Crystal  Symmetry  System  Theory  Remark  Result
Er₂TeS₂(0001) surface  R3̄m  -  ML-r2SCAN+rVV10  4f levels left out  ionization potential 6.6 eV
K2ZrO3  Pnma  -  ML-DD-r2SCANH with spin-orbit coupling  -  estimated Eg 7.1 eV
amorphous Ge₄₄Sb₂₃Te₃₃  -  -  ML-r2SCAN+D3  a learned potential made the glass  ΔE_form 0.1 eV per atom
GaCe₆Sb₂Te₃  C2/m  -  ML-r2SCAN+rVV10  -  Drude plasma energy ħΩ_p 1.3 eV
GaNbHfC  P3̄m1  -  ML-r2SCAN  -  bulk modulus B 169 GPa
amorphous 54.8In₂O₃·38.7ZnO·4.8Al₂O₃·1.6Ga₂O₃  -  -  ML-r2SCAN+rVV10  a learned potential made the glass  density 6.4 g/cm3
orthorhombic Au2O3  Fdd2  Pr on the Au site  ML-HSE06  further charges may be stable; 4f levels left out  transition level ε(+/0) measured from the VBM 0.5 eV
Cu₃Au (111) on SrF₂ (110)  -  -  ML-r2SCAN+rVV10 with HSE06 band edges  -  Schottky barrier height for electrons 4.2 eV
Ta₂Sr₂O₇  C2/m  point defect Taᵢ  ML-DD-RSH-CAM  further charges may be stable  transition level ε(+/0) measured from the VBM 6.1 eV
ZrSn2O6  P21/c  -  ML-r2SCAN  -  mean linear CTE at room temperature 4 10⁻⁶/K
Pr₃GaCo₄Ge₄Mo₄(001) surface  Amm2  -  ML-r2SCAN  -  surface energy per unit area 1.4 J/m^2
Rh (111) on Ti₅Si₃ (101̄0)  -  -  ML-r2SCAN+rVV10  this method failed a lab check  interfacial work of separation 5.4 J/m^2
AgNaXeO₂(001) surface  P1̄  -  ML-r2SCAN+rVV10  -  ionization potential 4.6 eV
GdB2 on CdS(0001)  -  -  ML-r2SCAN with HSE06 band edges  this method failed a lab check; 4f levels left out  Schottky barrier height for electrons -0.3 eV
Im-3m K(110) on P63/m LaBr3(10-10)  -  -  ML-r2SCAN+rVV10 with HSE06 band edges  this method failed a lab check  Schottky barrier height for electrons 0.5 eV
CsLi2GaO3  Pnma  -  ML-r2SCANh  -  ion-clamped dielectric constant 3.1